Approximate values from a learned model for real and hypothetical materials:

Compound  Space group  System  Theory  Remark  Result
YSb$_{3}$Te$_{6}$  R3m, rhombohedral  nitrogen incorporated on the tellurium sublattice (N$_\text{Te}$), in the growth that favours it most  ML-r²SCAN+rVV10 with HSE06 band edges  further charges may be stable  energy of defect formation with the Fermi level at the gap centre 2.5 eV
benitoite-type BaSi$_{4}$O$_{9}$  -  phosphorus incorporated on the silicon sublattice (P$_\text{Si}$), in the growth that favours it most  ML-r²SCAN with HSE06 band edges  further charges may be stable  energy of defect formation with the Fermi level at the gap centre 0.7 eV
Cd3SeS2  Immm  Se vacancy, in the growth that favours it most  ML-r²SCAN with HSE06 band edges  further charges may be stable  energy of defect formation with the Fermi level at the gap centre -0.2 eV
bismuth metasilicate (Bi$_{2}$SiO$_{5}$)  Cmc2$_{1}$, orthorhombic  sulfur incorporated on the bismuth sublattice (S$_\text{Bi}$)  an ML model of the study of a defect (r²SCAN, against HSE06's band edges)  further charges may be stable  defect formation energy E$_{f}$ (E$_{F}$ at midgap, most favorable chemical potentials) 2.4 eV
Bi2O2(SO4)  C2/c  interstitial N, in the growth that favours it most  ML-r²SCAN with HSE06 band edges  further charges may be stable  energy of defect formation with the Fermi level at the gap centre 4.4 eV
silver aluminum selenide (AgAlSe$_{2}$)  I-42d, tetragonal  aluminum antisite on the silver site (Al$_\text{Ag}$), in the growth that favours it most  ML-r²SCAN with HSE06 band edges  further charges may be stable  energy of defect formation with the Fermi level at the gap centre 1.4 eV
Rb2CdCl4  I4/mmm  Li on Cd's site, in the growth that favours it most  ML-r²SCAN+rVV10 with HSE06 band edges  further charges may be stable  energy of defect formation with the Fermi level at the gap centre 0.2 eV
Be2GaPN4  Pmn21  Na on Be's site  an ML model of the study of a defect (r²SCAN, against HSE06's band edges, with one trapped carrier's self-interaction removed)  further charges may be stable  defect formation energy E$_{f}$ (E$_{F}$ at midgap, most favorable chemical potentials) 2.3 eV